amorphous Ti89Bi11 oxide / ML-r²SCAN+rVV10 (remark: a learned potential made the glass) / density: 4.64 g/cm³
melt-quenched amorphous B₃₃N₈P₂₆W₃₃ / ML-DFT (r2SCAN) (remark: a learned potential made the glass) / density: 9.96 g/cm³
melt-quenched amorphous Mg₀.₄₅Si₀.₄₅Al₀.₁O₁.₅ / ML-r²SCAN+rVV10 (remark: a learned potential made the glass) / density: 2.77 g/cm³
melt-quenched amorphous Ti₀.₄Ta₀.₂₅Si₀.₂₁Hf₀.₁₄O₂.₁₂₅ / ML-r²SCAN+rVV10 (remark: a learned potential made the glass) / density: 5.35 g/cm³
amorphous Nb56Zn18Al18La8 oxide / ML-r²SCAN+rVV10 (remark: a learned potential made the glass) / density: 4.68 g/cm³
melt-quenched amorphous Sc₀.₅Zr₀.₄₁Sr₀.₀₉O₁.₆₆ / ML-r²SCAN+rVV10 (remark: a learned potential made the glass) / density: 4.64 g/cm³
melt-quenched amorphous Al₀.₉Y₀.₁O₁.₅ / ML-r²SCAN+rVV10 (remark: a learned potential made the glass) / density: 3.41 g/cm³
melt-quenched amorphous Si₀.₇₉Zr₀.₁₄B₀.₀₇OxNy (N/(N+O) = 0.71) / ML-r²SCAN+rVV10 (remark: a learned potential made the glass) / density: 3.26 g/cm³
a-Fe₄₈P₂₃Zr₂₉ / ML-DFT (r2SCAN) (remark: a learned potential made the glass) / density: 6.69 g/cm³
amorphous Si51La30Zr19 oxynitride with 29% N / ML-r²SCAN+rVV10 (remark: a learned potential made the glass) / density: 4.56 g/cm³
amorphous As93Si7 oxide / ML-r²SCAN+rVV10 (remark: a learned potential made the glass) / density: 3.97 g/cm³
melt-quenched amorphous In₀.₈₂Ga₀.₀₆Sn₀.₀₆Si₀.₀₆O₁.₅₆ / ML-r²SCAN+rVV10 (remark: a learned potential made the glass) / density: 6.54 g/cm³
melt-quenched amorphous Ga₀.₇₄Si₀.₂₆O₁.₆₃ / ML-r²SCAN+rVV10 (remark: a learned potential made the glass) / density: 4.27 g/cm³
melt-quenched amorphous Si₀.₄₄Al₀.₃₆P₀.₂O₁.₉₂ / ML-r²SCAN+rVV10 (remark: a learned potential made the glass) / density: 2.41 g/cm³
amorphous Te77Ta23 oxide / ML-r²SCAN+rVV10 (remark: a learned potential made the glass) / density: 6.03 g/cm³
melt-quenched amorphous Ge₄P₅Te₉₁ / ML-r²SCAN+rVV10 (remark: a learned potential made the glass) / density: 5.59 g/cm³